1. ZnSO4·4H2O (P21/c), (010) surface, from the bulk band edges: ML-r2SCAN ionisation energy 7.63 eV
2. PtSnO4 (P2/m), (11-1) surface, from the bulk band edges: ML-r²SCAN+rVV10 ionisation energy 7.10 eV
3. cubic CaO (calcia) (Fm-3m), (210)-oriented surface, from the bulk band edges: ML-r2SCAN ionisation energy 4.38 eV
4. AgFeAsO4 (P-1), (011) surface, from the bulk band edges: ML-r²SCAN+U ionisation energy 5.57 eV
5. (110) monoclinic C16H10O4 surface (P21/c), from the bulk band edges: ML-r²SCAN+rVV10 ionisation energy 5.68 eV
6. BaAgScSe3 (Cmcm), (100) surface, from the bulk band edges: ML-r2SCAN ionisation energy 4.35 eV
7. (001) orthorhombic uranium vanadium selenide UVSe3 surface (Pnma), from the bulk band edges: ML-r2SCAN ionisation energy 4.67 eV
8. Ba2MoF7 (P1), (310) surface, from the bulk band edges: ML-HSE06 ionisation energy 5.81 eV